Estimates, from a fitted model

Columns: ML-estimated thermal conductivity [W/(m K)]; ML-estimated heat of formation [eV atom⁻¹]; ML-estimated volume per atom [Å³]; ML-estimated shear modulus G [GPa]
CoSbY is 2.45, -0.76, 20.2, 52
Zn0.6Mg0.4Se is 3.94, -1.11, 23.9, 22
Ag8SiZn6 is 48.4, -0.06, 15.84, 30
YAgSe2 is 1.00, -1.39, 24.8, 24
Se0.8887I0.038Pb0.996S0.0773 (space group Fm-3m) is 1.10, -0.49, 28.7, 25
Ti4.969Zr0.04Ge2.74Al0.251 is 6.1, -0.69, 16.23, 79
Cu3AsSe3 is 0.70, -0.19, 20.0, 13
SrPb(OH)4·H2O is 1.54, -1.40, 11.26, 16
Br6Ca3Cs is 1.73, -2.34, 35.8, 8
Ba2Pd3S8 is 2.13, -0.96, 22.9, 17
Ti2.8Nb0.2Ge1.29 is 9.7, -0.62, 16.36, 79
Cs5PtF9 is 0.63, -2.61, 21.9, 10
B0.448Zr0.672Ir0.98Sb0.9 is 5.00, -0.73, 17.67, 63
Rb3WClO4 is 0.97, -2.29, 22.9, 11
BeSb is 14.8, -0.03, 19.03, 53
Ca0.97Mg0.03CO3 is 2.35, -2.52, 11.73, 35
Ca3Ir2O7 is 4.76, -2.15, 12.19, 55
Na2Ta2Al2Sn6O21 is 2.59, -2.42, 11.85, 80
Sr5Ni2(BO3)4F2 is 2.60, -2.93, 11.89, 48
TmFe10V2 is 10.5, -0.09, 13.03, 73
Zn0.9Mg0.1Se is 5.3, -0.92, 23.0, 27
Tl2SiS3 is 0.57, -0.64, 26.2, 9
Ni0.05Nb0.95Ta0.05Te3 is 3.18, -0.41, 27.2, 23
Te2In3 is 0.86, -0.29, 31.0, 18